Estimates, from a fitted model

Columns: ML-estimated polycrystalline bulk modulus [GPa]; ML-estimated thermal conductivity κ [W m⁻¹ K⁻¹]
Ca0.7Cd0.3F2 | 87 3.06
BTe | 37.9 37.9
Hf2AlCl0.4N0.6 | 154 15.3
Zr0.94Ce0.06O2 | 169 5.5
GaFe3Mg2 | 96 10.1
KGeBi3O7 | 55 1.03
Y2SrAl2O7 | 176 3.96
HgIO | 29.2 0.94
Zn0.77Be0.23Te | 54 6.4
B13Nb2 | 210 37.8
Sr0.05Mg0.95N (Fm-3m) | 112 6.5
Li2ScH4O4Cl | 31.2 2.32
HoNiGe3 | 100 20.4
Ba2S3As2O2 | 32.0 1.17
NH4Sb4O6Br | 29.1 1.09
CeAl7Pt2 | 112 21.4